* Mo with Ba in solid solution (400 K): ML-DFT-r2SCAN free energy of solute segregation to grain boundaries -2.55 eV
* FePd14Tl5BH4 (P4/m): ML-DFT-r2SCAN elastic shear modulus 39.6 GPa
* amorphous WHfOx (W:Hf = 53:47): ML-r2SCAN+rVV10 (remark: a learned potential made the glass) per-atom formation energy -2.82 eV per atom
* B8BiAs7 (F-43m): ML-DFT-r2SCAN isotopically pure average lattice thermal conductivity at 300 K (r2SCAN, BTE) 131 W/m-K